Values estimated by a neural network for known or invented materials (not calculations):

Q: What does ML-r²SCAN+rVV10 give for cubic AlP(110) deposited on cubic Ge(100), coincidence cell 2 (remark: this method failed a lab check)?
A: The work of separation is 1.2 J m-2.

Task: estimate the ML-r²SCAN with HSE06 band edges result for a Th dopant on a Hf site (ThHf) in HfNbO4 (C2/c, #15) (optimal growth conditions for forming the defect) (remark: further charges may be stable).
Answer: formation energy with the Fermi level at midgap 0.8 eV

Q: What does ML-RPBE give for the (1 0 0) face of Mo3Au (Pm-3n, #223)?
A: The RPBE adsorption energy of H is -0.6 eV.

Q: What does an ML model of a dielectric-dependent hybrid + SOC give for a LaAlxSc1−xO3 (x = 0.75)/KxAg1−xTaO3 (x = 0.5) heterostructure (substrate: SrTiO3(001)) (remark: this method failed a lab check)?
A: The CBO (K0.5Ag0.5TaO3 − LaAl0.75Sc0.25O3) is -2.3 eV.